To the reader: each result here is what a machine-learned model estimates the named functional would give, not a calculation or measurement. Some random noise has been added.

The interstitial binding energy (relative to the existing neutral cluster and a distant neutral interstitial, positive if bound) for a vacant site bordered by four N in substitutional positions in silicon after capturing Li at an interstitial site, according to ML-predicted HSE06, is about 1.5 eV.
Entry for the Au(111)-on-Ti-ended TiB2(0001) (aluminium diboride structure) interface carrying 12.6 atoms/nm² of Al (remark: this method has passed no lab check, and failed one on pairs that react): ML-predicted r2SCAN+rVV10 relaxed work of adhesion = about 3.02 J/m².
With ML-predicted HSE06, the neutral-interstitial binding energy for the complex formed when Hf at an interstitial site joins a complex of one vacancy and three Mg on adjoining lattice sites in silicon is about 2.23 eV.
ML-predicted r2SCAN+rVV10 predicts the work of separation for a layer of TiN(001) on a substrate of TiO2-ended cubic perovskite-type SrTiO3(001) with N at 0.19 monolayer coverage sandwiched between them (remark: this method failed a lab check: a work of adhesion's change between two substrates) to be 1.15 J/m2.
With exchange and correlation described by ML-predicted r2SCAN, the best-site segregation energy for the Sn-on-Si substitution placed at the amorphous AlO1.29N0.14-on-Si(001) interface (remark: an idealized interface; a learned potential made the glass) is about -0.26 eV.
Our ML-predicted r2SCAN estimate of the interface segregation energy (referenced to the dopant inside the semiconductor, negative if the best interface site attracts it) for the ErSb/SiGe(110) interface with an extra Al atom between lattice sites (remark: an idealized interface) is -3.8 eV.
The ML-predicted HSE06 value of the complex binding energy (sum of the two neutral formation energies minus that of the neutral pair) for the first-neighbour pair formed by one Cl atom in an interstitial position and substitutional Au in silicon is 1.2 eV.
Evaluating the relaxed work of adhesion for the interface between Be(0001) and fluorite-type NiSi2(110) containing 8.6 atoms/nm² of Si (remark: this method has passed no lab check, and failed one on pairs that react) with ML-predicted r2SCAN+rVV10 gives about 2.2 J/m2.
Within the ML-predicted HSE06 approximation, the pair stabilization energy (energy saved by combining two neutral defects into a neutral complex) for Ca on the Al sublattice next to an extra H atom between lattice sites in Al2O3 (C2/m) takes the value 5.10 eV.
In the case of a vacancy with four As on neighbouring lattice sites in Si after capturing an extra F atom between lattice sites (remark: all defects neutral), the interstitial trapping energy from ML-predicted HSE06 is 0.2 eV.
